Machine-learning estimates, not calculations

ML-r2SCAN+rVV10 predicts that TaP(101) (I41md) deposited on NiSi(111) (Pnma) has a work of separation (WoS) of 3.84 J m-2.
ML-r2SCAN+rVV10 gives BaF2(110) (Fm-3m) deposited on Ba2BiSbO6(11-20) (R-3) a work of separation (WoS) of 0.62 J m-2.
ML-r2SCAN+rVV10 predicts that DyH2(110) (Fm-3m) deposited on LiH(100) (Fm-3m) (remark: this method failed a lab check: work of separation) has a work of separation (WoS) of 0.62 J m-2.
ML-r2SCAN+rVV10 predicts that Ir2P(110) (Fm-3m) deposited on YP(100) (Fm-3m) has a work of separation (WoS) of 2.05 J m-2.
ML-r2SCAN+rVV10 predicts that Fm-3m BaSe(100) on P63mc MgTe(10-10) has a work of separation (WoS) of 0.5 J m-2.
ML-r2SCAN+rVV10 gives Al(100) (Fm-3m) deposited on AlP(100) (F-43m) (remark: this method failed a lab check: work of separation) a work of separation (WoS) of 1.39 J m-2.
ML-r2SCAN+rVV10 predicts that Fm-3m Ni(110) on I41/amd CaCrO4(101) (remark: this method failed a lab check: work of separation) has a work of separation (WoS) of 1.62 J m-2.
ML-r2SCAN+rVV10 predicts that BaH2(001) (Pnma) deposited on SrY2O4(100) (Pnma) has a work of separation (WoS) of 0.81 J m-2.
ML-r2SCAN+rVV10 predicts that Sc(0001) on Ta2O5(110) (B-type pentoxide structure) (remark: this method failed a lab check: a work of adhesion's change between two substrates) has an interfacial cleavage energy of 2.75 J m-2.
ML-r2SCAN+rVV10 predicts that TiAlN2(110) (P4/mmm) [rock salt (100)] deposited on Ba2CaWO6(110) (I4/m) (remark: this method failed a lab check: work of separation) has a work of separation (WoS) of 2.84 J m-2.
ML-r2SCAN+rVV10 gives Ti2O(0001) (P-3m1) deposited on Cu2ZnSiTe4(103) (I-42m) (remark: this method failed a lab check: work of separation) a work of separation (WoS) of 2.85 J m-2.
ML-r2SCAN+rVV10 predicts that P63/mmc AuSn(0001) on I4/mmm TiAl3(101) has a work of separation (WoS) of 2.95 J m-2.
ML-r2SCAN+rVV10 predicts that Immm RbO(013) on Pnma YScO3(110) has a work of separation (WoS) of 0.97 J m-2.
ML-r2SCAN+rVV10 gives PtIn2(111) (Fm-3m) deposited on PrPt2(100) (Fd-3m) a work of separation (WoS) of 2.39 J m-2.
ML-r2SCAN+rVV10 gives Ag(111) (Fm-3m) deposited on CuAlO2(11-20) (P63/mmc) (remark: this method failed a lab check: work of separation) a work of separation (WoS) of 1.04 J m-2.
ML-r2SCAN+rVV10 predicts that MnIr(112) (P4/mmm) deposited on Ti5Si3(10-10) (P63/mcm) has a work of separation (WoS) of 4.76 J m-2.
ML-r2SCAN+rVV10 gives HfW2(111) (Fd-3m) deposited on Ge2ON2(010) (Cmc21) (remark: this method failed a lab check: work of separation) a work of separation (WoS) of 4.33 J m-2.
ML-r2SCAN+rVV10 predicts that Cu15Si4(100) (I-43d) deposited on ZrN(100) (Fm-3m) has a work of separation (WoS) of 2.22 J m-2.
ML-r2SCAN+rVV10 gives LaSF(001) (P4/nmm) deposited on RbErO2(0001) (R-3m) a work of separation (WoS) of 0.24 J m-2.
ML-r2SCAN+rVV10 predicts that ZrRu(100) (Pm-3m) deposited on PbTe(100) (Fm-3m) (remark: this method failed a lab check: work of separation) has a work of separation (WoS) of 2.62 J m-2.
ML-r2SCAN+rVV10 predicts that LaN(100) (Fm-3m) deposited on Cu3NbS4(100) (P-43m) has a work of separation (WoS) of 1.33 J m-2.
ML-r2SCAN+rVV10 predicts that Ir(111) on MgCO3(10−14) (remark: this method failed a lab check: a work of adhesion's change between two substrates) has an interfacial cleavage energy of 0.59 J m-2.
ML-r2SCAN+rVV10 predicts that TiN(001) on Pb-terminated PbTiO3(100) (remark: this method failed a lab check: a work of adhesion's change between two substrates) has an interfacial cleavage energy of 0.66 J m-2.
ML-r2SCAN+rVV10 predicts that Im-3m W(100) on P6/mmm FeSn(0001) has a work of separation (WoS) of 4.68 J m-2.